# Output of a DFT surrogate for known or invented materials (not simulated directly)

With ML-r2SCAN meta-GGA, we obtain for Li2IrCuH6 (P-3m1) a shear modulus of 22.0 GPa.
With ML-r2SCAN meta-GGA, we obtain for NdMg6C2N9 (P4/mmm) a shear modulus of 48.5 GPa.